Surrogate-model predictions

We ran ML-estimated r2SCAN+rVV10 on P63/mcm Y5Ge3(0001) on P-6m2 WN(0001) and found that its work of separation is 4.52 J/m^2.
We ran ML-estimated r2SCAN+rVV10 on rhombohedral LiPb(112̄0) deposited on cubic Li₂S(111) (remark: this method failed a lab check: work of separation) and found that its work of separation is 0.47 J/m^2.
When rhombohedral TlBiTe₂(101̄4) deposited on β-TeO₃(101̄1) is calculated with ML-estimated r2SCAN+rVV10, the work of separation is 1.37 J/m^2.
We ran ML-estimated r2SCAN+rVV10 on CsCl-type HoRh(110) deposited on cubic LaZn(110) and found that its work of separation is 2.26 J/m^2.
We ran ML-estimated r2SCAN+rVV10 on Pm-3m LaSn3(100) on Fm-3m Al(110) and found that its work of separation is 1.44 J/m^2.
We ran ML-estimated r2SCAN+rVV10 on FeB-type ZrGe(001) deposited on orthorhombic Ag₃PSe₄(010) (remark: this method failed a lab check: work of separation) and found that its work of separation is 1.54 J/m^2.
We ran ML-estimated r2SCAN+rVV10 on α-W(110) deposited on rhombohedral BaSiF₆(101̄0) (remark: this method failed a lab check: work of separation) and found that its work of separation is 0.39 J/m^2.
We ran ML-estimated r2SCAN+rVV10 on P6422 TaSi2(10-10) on Fm-3m LiBr(110) (remark: this method failed a lab check: work of separation) and found that its work of separation is 0.73 J/m^2.